Estimates for ideal, clean interfaces

{"compound": "Zr2Ni(211) with a LaRh(010) overlayer", "method": "surrogate r²SCAN+rVV10", "work of interfacial separation [J m-2]": 2.4}
{"compound": "BeTe(100) with a BaWO4(001) overlayer", "method": "surrogate r²SCAN+rVV10", "work of interfacial separation [J m-2]": 1.2}
{"compound": "Fm-3m Rh(111) on R-3m RbTbS2(10-11)", "method": "surrogate r²SCAN+rVV10", "remark": "this method failed a lab check: work of separation", "work of interfacial separation [J m-2]": 1.2}
{"compound": "Pb2OClF(010) with an orthorhombic SrZrO3(010) overlayer", "method": "surrogate r²SCAN+rVV10", "work of interfacial separation [J m-2]": 0.5}
{"compound": "ZnSnP2(110) with a ZnAl2O4(110) overlayer", "method": "surrogate r²SCAN+rVV10", "work of interfacial separation [J m-2]": 1.1}
{"compound": "Ti3AlN(100) with a ScRh3(100) overlayer", "method": "surrogate r²SCAN+rVV10", "work of interfacial separation [J m-2]": 4.8}
{"compound": "WS2(0001) with an InP(110) overlayer", "method": "surrogate r²SCAN+rVV10", "work of interfacial separation [J m-2]": 0.2}
{"compound": "LaGa2(0001) with a ScNi2(111) overlayer", "method": "surrogate r²SCAN+rVV10", "work of interfacial separation [J m-2]": 3.4}
{"compound": "Sr2TiO4(110) with an Ac(111) overlayer", "method": "surrogate r²SCAN+rVV10", "remark": "this method failed a lab check: work of separation", "work of interfacial separation [J m-2]": 1.3}
{"compound": "Ba2ZnN2(110) with a HgCdTe2(100) [zincblende (110)] overlayer", "method": "surrogate r²SCAN+rVV10", "work of interfacial separation [J m-2]": 0.7}
{"compound": "K(110) on SrHfO3(001) (orthorhombic perovskite structure)", "method": "surrogate r²SCAN+rVV10", "remark": "this method failed a lab check: a work of adhesion's change between two substrates", "work of separation (WoS) [J m-2]": 0.6}
{"compound": "CoPt(100) with a Cu6Sn5(110) overlayer", "method": "surrogate r²SCAN+rVV10", "work of interfacial separation [J m-2]": 3.3}
{"compound": "P63/mmc Mg(10-10) on Fm-3m Ir(100)", "method": "surrogate r²SCAN+rVV10", "work of interfacial separation [J m-2]": 4.5}
{"compound": "MnTe(0001) with a tetragonal MoO2(100) overlayer", "method": "surrogate r²SCAN+rVV10", "remark": "this method failed a lab check: work of separation", "work of interfacial separation [J m-2]": 0.5}
{"compound": "Zn2SnO4(001) [spinel (100)] with a Cs2HgO2(001) overlayer", "method": "surrogate r²SCAN+rVV10", "work of interfacial separation [J m-2]": 1.1}
{"compound": "P4/nmm PrOI(001) on P21/c NdS2(010)", "method": "surrogate r²SCAN+rVV10", "work of interfacial separation [J m-2]": 0.3}
{"compound": "Ni(001) deposited on α-cristobalite-structured SiO2(111)", "method": "surrogate r²SCAN+rVV10", "remark": "this method failed a lab check: a work of adhesion's change between two substrates", "work of separation (WoS) [J m-2]": 1.1}
{"compound": "CdGeAs2(110) with a Pt2Si(101) overlayer", "method": "surrogate r²SCAN+rVV10", "remark": "this method failed a lab check: work of separation", "work of interfacial separation [J m-2]": 1.7}
{"compound": "TeO2(100) with a PdCu3(100) overlayer", "method": "surrogate r²SCAN+rVV10", "remark": "this method failed a lab check: work of separation", "work of interfacial separation [J m-2]": 1}
{"compound": "CuRhO2(10-14) with an Ag2O3(110) overlayer", "method": "surrogate r²SCAN+rVV10", "work of interfacial separation [J m-2]": 2.1}
{"compound": "P63/mmc Cr2AlC(0001) on Cmcm TaB(001)", "method": "surrogate r²SCAN+rVV10", "work of interfacial separation [J m-2]": 5}
{"compound": "GaF3(0001) with a tetragonal MoO2(101) overlayer", "method": "surrogate r²SCAN+rVV10", "remark": "this method failed a lab check: work of separation", "work of interfacial separation [J m-2]": 1.7}
{"compound": "La(001) deposited on HfC(110)", "method": "surrogate r²SCAN+rVV10", "remark": "this method has passed no lab check, and failed one on pairs that react", "work of separation (WoS) [J m-2]": 3.6}
{"compound": "Bi2In4S9(100) with a HfIr3(100) overlayer", "method": "surrogate r²SCAN+rVV10", "remark": "this method failed a lab check: work of separation", "work of interfacial separation [J m-2]": 2.8}
{"compound": "InF3(01-12) with a HfTe5(021) overlayer", "method": "surrogate r²SCAN+rVV10", "remark": "this method failed a lab check: work of separation", "work of interfacial separation [J m-2]": 0.4}
{"compound": "PdSi(011) with a ScGe(111) overlayer", "method": "surrogate r²SCAN+rVV10", "work of interfacial separation [J m-2]": 2}
{"compound": "P63/mmc Ru(10-10) on Aem2 Bi2TeO5(100)", "method": "surrogate r²SCAN+rVV10", "remark": "this method failed a lab check: work of separation", "work of interfacial separation [J m-2]": 1.3}
{"compound": "Te(10-10) with a SrGa4O7(100) overlayer", "method": "surrogate r²SCAN+rVV10", "work of interfacial separation [J m-2]": 0.4}
{"compound": "tetragonal HfO2(101) with a Li3N(10-10) overlayer", "method": "surrogate r²SCAN+rVV10", "work of interfacial separation [J m-2]": 0.8}
{"compound": "Sc(0001) deposited on ZnO(10−10)", "method": "surrogate r²SCAN+rVV10", "remark": "this method failed a lab check: a work of adhesion's change between two substrates", "work of separation (WoS) [J m-2]": 2.7}
{"compound": "Pmmn RuB2(100) on Pm-3m NiAl(110)", "method": "surrogate r²SCAN+rVV10", "work of interfacial separation [J m-2]": 3.7}
{"compound": "ZnAs(100) with a Nb(100) overlayer", "method": "surrogate r²SCAN+rVV10", "remark": "this method failed a lab check: work of separation", "work of interfacial separation [J m-2]": 3.3}